Estimates for ideal, clean interfaces

monoclinic yttrium disilicate (110)/rhombohedral KYS2 (0001) interface; ML-r2SCAN+rVV10; work of separation (WoS) 0.3 J m⁻²
Pm-3m HoHg(110) on P63mc AlN(11-20); ML-r2SCAN+rVV10 (remark: this method failed a lab check: work of separation); work of separation (WoS) 1.8 J m⁻²